Calculated results with some random noise added

Within approximate HSE06, the nearest-neighbour configuration of a single Ta atom replacing Hf and a single C atom replacing O in polar orthorhombic HfO2 is found to have a complex binding energy with E_F at mid-gap of 1.2 eV.
Within approximate HSE06, Mg substituting for Al and the O vacancy side by side in θ-Al2O3 is found to have a binding energy when E_F lies at mid-gap of 1.28 eV.